Estimated by a model fitted to DFT

We ran ML-predicted r2SCAN+rVV10 on Cs(100)/Rb₂Te(110) (remark: this method failed a lab check: work of separation) and found that its work of separation is 0.2 J/m².
When I4/m Hf5Te4(100) on Im-3m Mo(110) is calculated with ML-predicted r2SCAN+rVV10, the work of separation is 2 J/m².
We ran ML-predicted r2SCAN+rVV10 on Os(0001)/NbO(100) and found that its work of separation is 5.1 J/m².
When a film of Zn(0001) on orthorhombic perovskite-structured LaInO₃(010) is calculated with ML-predicted r2SCAN+rVV10 (remark: this method failed a lab check: a work of adhesion's change between two substrates), the work of separation is 1.8 J/m².
We ran ML-predicted r2SCAN+rVV10 on R-3m Y2C(0001) on R-3m KTbS2(0001) (remark: this method failed a lab check: work of separation) and found that its work of separation is 0.2 J/m².
When YZn(110)/HfPdSn(110) is calculated with ML-predicted r2SCAN+rVV10 (remark: this method failed a lab check: work of separation), the work of separation is 2.8 J/m².
We ran ML-predicted r2SCAN+rVV10 on Fm-3m Pd(100) on P41212 SiO2(001) (remark: this method failed a lab check: work of separation) and found that its work of separation is 1.6 J/m².
When F-43m InP(110) on P63/mmc K3As(0001) is calculated with ML-predicted r2SCAN+rVV10, the work of separation is 0.5 J/m².
We ran ML-predicted r2SCAN+rVV10 on TiO(001)/tetragonal YSi₂(103) and found that its work of separation is 2 J/m².
When P63/m Nb3S4(10-10) on I41md NbP(101) is calculated with ML-predicted r2SCAN+rVV10, the work of separation is 1.8 J/m².
We ran ML-predicted r2SCAN+rVV10 on VB₂(101̄2)/Ti₂AlN(0001) and found that its work of separation is 5.2 J/m².
When Co₂MnSi(111)/Mo₂C(111) is calculated with ML-predicted r2SCAN+rVV10, the work of separation is 4.4 J/m².
We ran ML-predicted r2SCAN+rVV10 on Ac(100)/FePd(001) and found that its work of separation is 3.1 J/m².
When Cu₂O(111)/Cs₂GeF₆(111) is calculated with ML-predicted r2SCAN+rVV10, the work of separation is 0.3 J/m².
We ran ML-predicted r2SCAN+rVV10 on P-6m2 MoP(10-11) on P6222 TaGe2(10-11) and found that its work of separation is 2.9 J/m².
When Ba₃SnO(111)/Al(111) is calculated with ML-predicted r2SCAN+rVV10, the work of separation is 1.5 J/m².
We ran ML-predicted r2SCAN+rVV10 on P63/mmc Ru(0001) on R-3m Ba3Nb2O8(0001) (remark: this method failed a lab check: work of separation) and found that its work of separation is 0.5 J/m².
When P63/mmc Cr2AlC(0001) on Cmcm NbB(010) is calculated with ML-predicted r2SCAN+rVV10, the work of separation is 5 J/m².
We ran ML-predicted r2SCAN+rVV10 on NbP(103)/TiGe₂(111) and found that its work of separation is 1.8 J/m².
We ran ML-predicted r2SCAN+rVV10 on TaS₂(0001)/Mo₅Ge₃(101) and found that its work of separation is 1.8 J/m².
We ran ML-predicted r2SCAN+rVV10 on HoTl(110)/BaNb₄O₆(100) and found that its work of separation is 2.6 J/m².
We ran ML-predicted r2SCAN+rVV10 on BaNb₄O₆(001)/cubic GeTe(100) (remark: this method failed a lab check: work of separation) and found that its work of separation is 1 J/m².
When Ni₃B(010)/Ba₃V₂O₈(0001) is calculated with ML-predicted r2SCAN+rVV10 (remark: this method failed a lab check: work of separation), the work of separation is 1 J/m².
When BaCu₂S₂(101)/Ge(111) is calculated with ML-predicted r2SCAN+rVV10, the work of separation is 1.5 J/m².
When Mg(101̄1)/SrGa₄O₇(100) is calculated with ML-predicted r2SCAN+rVV10 (remark: this method failed a lab check: work of separation), the work of separation is 2.1 J/m².
When V₃Sn(111)/KErS₂(0001) is calculated with ML-predicted r2SCAN+rVV10 (remark: this method failed a lab check: work of separation), the work of separation is 0.4 J/m².
We ran ML-predicted r2SCAN+rVV10 on Fm-3m HfC(100) on Cmmm Nb5B6(010) and found that its work of separation is 5.5 J/m².
We ran ML-predicted r2SCAN+rVV10 on Pm-3m RuAl(110) on P-3m1 PtSe2(0001) and found that its work of separation is 1.5 J/m².
When TaN(101̄0) (P6̄m2)/Ir₂P(110) is calculated with ML-predicted r2SCAN+rVV10, the work of separation is 2.1 J/m².
When BaAgP(112̄0)/Sb₂AsS₂(201̄) is calculated with ML-predicted r2SCAN+rVV10, the work of separation is 0.8 J/m².
When WTe₂(001)/tetragonal YSi₂(101) is calculated with ML-predicted r2SCAN+rVV10, the work of separation is 0.8 J/m².
We ran ML-predicted r2SCAN+rVV10 on FeB(001)/InAs(110) (remark: this method failed a lab check: work of separation) and found that its work of separation is 1.5 J/m².